Estimates, from a fitted model

For each compound: ML-estimated mean atomic volume [Å³/atom]; ML-estimated melting point [K]; ML-estimated thermal conductivity λ [W/m·K]
Bi$_3$P$_2$O$_{10}$ | 13.41, 1317, 2.12
SrNa$_2$Si$_4$ | 24.8, 1000, 2.01
Rb$_2$SiV$_4$S$_{13}$ | 23.6, 1045, 1.15
Os$_2$HoBa$_3$O$_9$ (space group P6$_3$/mmc) | 14.36, 1975, 1.89
PrHgPb | 27.4, 1282, 5.3
CdH$_6$C$_{3.98}$Si$_{0.02}$S$_4$O$_2$ (space group C2/c) | 13.82, 479, 1.45
AlBeLi$_3$Si$_2$O$_8$ | 10.28, 1657, 4.15
MgGe$_6$Ru$_6$ | 14.84, 1602, 7.1
AlZr$_6$Rb$_3$N$_{10}$ | 15.42, 1987, 3.53
H$_7$MoC$_3$S$_2$O (space group P2$_1$/c) | 11.95, 459, 2.62
NbFe$_2$C | 11.04, 1925, 16.9
VLiH$_2$Se$_4$ | 22.1, 604, 1.85
SnPt$_{0.97}$Pd$_{0.03}$F$_6$ | 14.15, 805, 2.73
SnAl$_6$Ba$_7$O$_{18}$ | 15.75, 1977, 1.68
KDyB$_2$MoH$_2$O$_9$ (space group P2$_1$/c) | 12.35, 1037, 1.95
Li$_4$Na$_2$KB$_7$O$_{14}$ | 10.28, 1160, 2.09
AlCaKF$_6$ (space group Pnma) | 13.87, 1184, 2.53
LaGe$_2$ | 23.4, 1536, 13.7
Cu$_2$Gd$_2$GeO$_7$ (space group P$\bar{4}$2$_1$m) | 12.33, 1756, 2.91
Ca0.2TbSb1.8BrO4 | 16.92, 1313, 1.48
Ti$_2$Li$_2$Ge$_4$O$_{13}$ | 11.60, 1398, 3.48
Si$_7$H$_4$S$_2$ClF (space group P$\bar{1}$) | 18.98, 617, 3.72
TiSrSi | 24.2, 1732, 3.99
Ru$_3$La$_2$Si$_5$ | 17.46, 1998, 5.6